Estimates for ideal, clean interfaces

- GaN(0001)A (P6_3mc) grown on ZnO(0001)B (P6_3mc): ML-r2SCAN+rVV10 work of separation per unit area 4.18 J/m²
- Fm-3m NdSe(100) on Fm-3m Rh(111): ML-r2SCAN+rVV10 work of separation per unit area 2.88 J/m²